compound & space group & method & refractive index in the long-wavelength limit \\
\hline
Rb₂IF & P4/nmm & ML-r2SCAN+rVV10 shifted to the HSE06 gap & 1.6 \\
CsKY₂Cd₂Br₁₂ & P1̄ & ML-r2SCAN+rVV10 shifted to the HSE06 gap & 1.8 \\
magnesium indium vanadium oxide MgInVO₄ & P4₁22 & ML-r2SCAN+U shifted to the HSE06 gap & 2.0 \\
RbCa₂Mo₂ReO₁₂ & C2/c & ML-r2SCAN shifted to the HSE06 gap & 2.0 \\
CdGeSe₂ & P3̄m1 & ML-r2SCAN shifted to the HSE06 gap & 3.8 \\
Cs₄La₈NiAg₃Se₁₆ & P1̄ & ML-r2SCAN+rVV10 shifted to the HSE06 gap & 2.4 \\
BiGaTiS5 & Pna21 & ML-r2SCAN+rVV10 shifted to the HSE06 gap & 3.1 \\
C₁₆H₁₄SnAg₂O₆ & C2/c & ML-r2SCAN+rVV10 shifted to the HSE06 gap & 1.8 \\